Output of a DFT surrogate for materials that may not exist (not first-principles results)

When P4/mmm FePt (101)/Pnnm CaBr2 (110) is calculated with ML-r2SCAN+rVV10 with HSE06 band edges (remark: this method failed a lab check), the Ec − EF at the interface is 2.7 eV.

We ran ML-r2SCAN+rVV10 on CoSi2 (110)/single-layer GaTe and found that its unrelaxed work of separation W_sep is 0.6 J/m^2.

We ran an ML model of a dielectric-dependent hybrid + spin-orbit coupling on the BiSc0.25Al0.75O3/Na0.5K0.5TaO3 heterojunction, coherently strained to (001)-oriented BaGeO3 (remark: this method failed a lab check) and found that its conduction band offset of K0.5Na0.5TaO3 with respect to BiAl0.75Sc0.25O3 is 0.0 eV.

We ran ML-r2SCAN on AlSb (110) covered by Ta2AlC and found that its interfacial energy γ is 1.2 J/m^2.

When β-Al0.5In0.5GaO3/β-Al0.75In0.25GaO3 on β-Al0.5In0.25Ga1.25O3(−201) is calculated with an ML model of a dielectric-dependent hybrid + spin-orbit coupling (remark: this method failed a lab check), the valence band offset of β-Al0.5In0.5GaO3 with respect to β-Al0.75In0.25GaO3 is 0.3 eV.

We ran ML-r2SCAN+rVV10 with HSE06 band edges on Im-3m Cs (110)/R-3m Ba2NF (0001) (remark: this method failed a lab check) and found that its Ec − EF at the interface is 0.3 eV.

When a V_Ba^0 center in BaCr2As2 in I4/mmm, No. 139 (in the barium-rich limit) is calculated with ML-r2SCAN, the formation energy E_f is 3.8 eV.

When Ag diffusing interstitially in Ag2GeS3 in Cmc2_1, No. 36 (ion charge: 1, path: the easiest) is calculated with ML-r2SCAN on a learned potential's paths, the diffusion energy barrier is 0.1 eV.